| compound | symmetry | functional | remark | estimated VBM–CBM gap [eV] |
|---|---|---|---|---|
| Cu2Au4AlSn | R-3m | ML-r2SCAN meta-GGA | - | 0.00 |
| tetragonal Na2LaOs4Si2P2 | I4/mmm, no. 139 | ML-r2SCAN meta-GGA | - | 0.00 |
| monoclinic FrNbCl6 | C2/c, no. 15 | ML-r2SCAN+D4 | - | 2.60 |
| orthorhombic VReNi6 | Pmm2, no. 25 | ML-r2SCAN meta-GGA | - | 0.00 |
| cubic Hf3InN | Pm-3m, no. 221 | ML-r2SCAN+rVV10 | - | 0.00 |
| rhombohedral Ca2BiNbO6 | R3, no. 146 | ML-r2SCAN meta-GGA | - | 3.30 |
| trigonal Ca3Rh5In | P-3m1, no. 164 | ML-r2SCAN meta-GGA | - | 0.00 |
| triclinic Ba6Bi2PN | P-1, no. 2 | ML-r2SCAN+rVV10 | - | 0.81 |
| cubic KGeH3 | Pm-3m, no. 221 | ML-r2SCAN meta-GGA | - | 0.99 |
| tetragonal BeAl2SiP4 | I-42m, no. 121 | ML-r2SCAN+rVV10 | - | 1.62 |
| hexagonal SrHgPb | P63mc, no. 186 | ML-GGA-PBEsol | - | 0.00 |
| monoclinic Ac2NiS4 | P21/m, no. 11 | ML-r2SCAN meta-GGA | - | 0.27 |
| orthorhombic Sc7Fe4Cu14Rh10 | Cmm2, no. 35 | ML-revTPSS | - | 0.00 |
| monoclinic BaGe(PO4)2 | C2/m, no. 12 | ML-TASK | - | 6.67 |
| orthorhombic Zr2PtGa3 | Fmmm, no. 69 | ML-r2SCAN meta-GGA | - | 0.00 |
| tetragonal MgNi2O4 | I41/amd, no. 141 | ML-r2SCAN+U | - | 0.37 |
| orthorhombic Zn4FeCoGe6Au4 | Cmmm, no. 65 | ML-r2SCAN meta-GGA | - | 0.00 |
| tetragonal La4TeSeF8 | P42/mnm, no. 136 | ML-r2SCAN meta-GGA | - | 2.92 |
| orthorhombic Ca9In4C | Ima2, no. 46 | ML-r2SCAN meta-GGA | - | 0.00 |
| orthorhombic K6Ag6BrF23 | Fmm2, no. 42 | ML-r2SCAN meta-GGA | - | 1.15 |
| CaMg2Sc2O6 | Cmcm | ML-r2SCAN meta-GGA | - | 3.86 |
| hexagonal SmTa4Ni2S10 | P63/mmc, no. 194 | ML-r2SCAN meta-GGA | 4f levels left out | 0.00 |
| orthorhombic Mn2Fe17Si2O26 | Cmmm, no. 65 | ML-r2SCAN+U | - | 1.38 |
| orthorhombic ZrMoSi | Pmmn, no. 59 | ML-r2SCAN meta-GGA | - | 0.00 |